## Mg6NiAg5 (Immm)
ML-r2SCAN meta-GGA results
Drude plasma frequency: 7.2 eV

## GaPtNi (Pnma, No. 62)
ML-r2SCAN meta-GGA results
Drude plasma frequency: 4.1 eV

## Sn3AgLa5 (P63/mcm, No. 193)
ML-r2SCAN meta-GGA results
Drude plasma frequency: 1.8 eV

## Ta5VGa3C2 (P63mc)
ML-r2SCAN meta-GGA results
Drude plasma frequency: 2.8 eV